| Formula | Symmetry | Method | Resistivity times mean free path along worst axis [×10⁻¹⁶ Ω m²] |
|---|---|---|---|
| Hf₂Fe₂Ge₂C | C2/m, monoclinic | ML-r²SCAN | 36.1 |